In place of calculations or measurements, all entries below give a machine-learned model's estimate of what the named method would yield. Some random noise has been added.

As for monolayer WSe2 with substitutional Te on the Se site sitting right next to F occupying one Se site (remark: all defects neutral), the pairwise binding energy with ML-HSE06 comes out at about 0.61 eV.
With the ML-HSE06 functional, the neutral complex binding energy for the nearest-neighbour configuration of a single F atom replacing As and the V_Ga defect in InGaAs2 works out to about 2.33 eV.
This section concerns Si on the S sublattice adjacent to substitutional Ni on the Mo site in bulk 2H-MoS2, whose defect binding energy (pair and separate parts all uncharged, positive means bound) in ML-HSE06 is 1.4 eV.
The ML-HSE06 complex binding energy (sum of the two neutral formation energies minus that of the neutral pair) for Zr at a site normally held by La and O at an interstitial site side by side in hexagonal La2O3 is 3.9 eV.
Based on ML-HSE06, the binding energy (neutral pair relative to its separate neutral parts, positive if bound) for substitutional Ga on the C site and one vanadium atom in an interstitial position on neighbouring sites in diamond is estimated at 5.6 eV.
This section concerns the nearest-neighbour configuration of the Re_In substitutional defect and an extra Ru atom between lattice sites in In2O3 (Ia-3), whose pair dissociation energy (energy needed to split the neutral pair into isolated neutral defects) in ML-HSE06 is about 0.6 eV.
System: the Hf_i defect in the first coordination shell of C at a site normally held by P in zinc-blende InP; functional: ML-HSE06; association energy (energy released on pairing, with all species neutral): about 2.2 eV.
Note on the nearest-neighbour configuration of Si substituting for O and an extra Na atom between lattice sites in wurtzite BeO: neutral-pair binding energy (positive when the pair is more stable than its separate neutral parts) with ML-HSE06 is about 4.65 eV.
